AgGeIn (space group Cmcm)
functional: ML-r2SCAN
permittivity at 633 nm (ε1): -9.0

NiSi(011) on top of Li3Sb(111)
functional: ML-r²SCAN+rVV10
interface dipole: 2.17 eV

Bi2Cr2O12TeU (space group R-3)
functional: ML-r²SCAN+U
magnetisation: 0.008 T

In2NbTa5 (space group P-4m2)
functional: ML-r2SCAN
hydrostatic bulk modulus: 177 GPa

SrHBr(001)/LaCuO2(01-12) junction
functional: ML-r²SCAN+rVV10 with HSE06 band edges
conduction offset (film less substrate): -0.11 eV

BH22NO12 (space group P21)
functional: ML-r²SCAN+rVV10 shifted to the HSE06 gap
estimated onset above band gap: 0.539 eV

FeMgSc2 (space group P4/mmm)
functional: ML-r2SCAN
unscreened plasma energy of free electrons: 3.89 eV

Si2V2W (space group P4/mbm)
functional: ML-r2SCAN
elastic constant (C33): 363 GPa

Hf3Mn33Mo6Ta5Ti (space group P422)
functional: ML-r2SCAN
elastic constant (C12): 41 GPa

Ba2ClF7Sr2 (space group P21/m)
functional: ML-r²SCAN+U and HSE06
total infrared intensity: 2392 km/mol

Rb3KLi2Fe2F12 (space group R3m)
functional: ML-r2SCAN
distance to the next valence band of its spin: 0.005 eV

AgZnGaF6 (space group P-31c)
functional: ML-r2SCAN
cohesive energy: 3.79 eV/atom